These calculated values have been blurred a little, so none is exact.

If you need the valence band offset (Al$_{0.25}$Ga$_{0.75}$As$_{0.8125}$P$_{0.1875}$ relative to GaAs) for the interface of Al$_{0.25}$Ga$_{0.75}$As$_{0.8125}$P$_{0.1875}$ with gallium arsenide grown on GaAs(110), approximate HSE06 + spin-orbit coupling gives -0.10 eV.
The predicted valence band offset (InAs$_{0.5625}$P$_{0.4375}$ relative to In$_{0.6875}$Ga$_{0.3125}$As) for the interface of InAsP (P content 43.75%) with InGaAs (In content 68.75%) grown on InP(001), using approximate HSE06 + spin-orbit coupling, is about -0.19 eV.
For Si0.75Ge0.25/Si0.9375Ge0.0625 on Si0.75Ge0.25(001), the approximate HSE06 + spin-orbit coupling valence band offset (Si$_{0.75}$Ge$_{0.25}$ relative to Si$_{0.9375}$Ge$_{0.0625}$) is about 0.2 eV.
Next is the interface of indium phosphide with In$_{0.6875}$Al$_{0.3125}$As$_{0.5625}$P$_{0.4375}$ grown on InP(001), where approximate HSE06 + spin-orbit coupling puts the valence band offset (InP relative to In$_{0.6875}$Al$_{0.3125}$As$_{0.5625}$P$_{0.4375}$) at about -0.24 eV.
The approximate dielectric-dependent hybrid + spin-orbit coupling value of the valence band offset (La$_{0.5}$Bi$_{0.5}$LuO$_3$ relative to Sr$_{0.5}$Pb$_{0.5}$ZrO$_3$) for La0.5Bi0.5LuO3/Sr0.5Pb0.5ZrO3 on La0.5Bi0.5LuO3(001) is -0.2 eV.
For the valence band offset (β-Al$_{0.75}$In$_{0.25}$GaO$_3$ relative to β-Al$_{0.5}$In$_{0.5}$GaO$_3$) of the interface of β-Al$_{0.75}$In$_{0.25}$GaO$_3$ with β-Al$_{0.5}$In$_{0.5}$GaO$_3$ grown on β-Al$_{0.75}$In$_{0.25}$GaO$_3$(010) (remark: this method failed a lab check: barrier for holes), approximate dielectric-dependent hybrid + spin-orbit coupling yields -0.24 eV.
For the valence band offset (β-Al$_{0.75}$In$_{0.25}$GaO$_3$ relative to β-Ga$_2$O$_3$) for the interface of β-Al$_{0.75}$In$_{0.25}$GaO$_3$ with β-Ga$_2$O$_3$ grown on β-Al$_{0.75}$Ga$_{1.25}$O$_3$(010) (remark: this method failed a lab check: barrier for holes), the approximate dielectric-dependent hybrid + spin-orbit coupling value is about 0.16 eV.
Approximate HSE06 + spin-orbit coupling valence band offset (Al$_{0.1875}$Ga$_{0.8125}$P relative to Al$_{0.4375}$Ga$_{0.5625}$P) for the interface of AlGaP (Al content 18.75%) with AlGaP (Al content 43.75%) grown on GaAs$_{0.1875}$P$_{0.8125}$(001): 0.2 eV.
Within approximate dielectric-dependent hybrid + spin-orbit coupling, the valence band offset (K$_{0.5}$Na$_{0.5}$NbO$_3$ relative to NaTaO$_3$) for the interface of K$_{0.5}$Na$_{0.5}$NbO$_3$ with sodium tantalate grown on SrTiO$_3$(001) comes to 0.30 eV.
We consider the interface of SiSn (Sn content 12.5%) with SiGe (Ge content 50%) grown on Si$_{0.5}$Ge$_{0.5}$(110), for which the approximate HSE06 + spin-orbit coupling valence band offset (Si$_{0.875}$Sn$_{0.125}$ relative to Si$_{0.5}$Ge$_{0.5}$) is -0.04 eV.
For the interface of SiGe (Ge content 37.5%) with SiGe (Ge content 93.75%) grown on Ge(001), we find the approximate HSE06 + spin-orbit coupling valence band offset (Si$_{0.625}$Ge$_{0.375}$ relative to Si$_{0.0625}$Ge$_{0.9375}$) to be -0.3 eV.
Estimated valence band offset (AlSb relative to GaSb) for the interface of aluminum antimonide with gallium antimonide grown on GaAs$_{0.125}$Sb$_{0.875}$(001) (approximate HSE06 + spin-orbit coupling): about -0.50 eV.
